Surrogate-model predictions

When YB2(10-10) on c-BN(110) is calculated with ML-estimated r2SCAN+rVV10 (remark: this method failed a lab check: work of separation), the work of separation (WoS) is 2.7 J m-2. When Ag(110) on InP(100) is calculated with ML-estimated r2SCAN+rVV10 (remark: this method failed a lab check: work of separation), the work of separation (WoS) is 1.7 J m-2.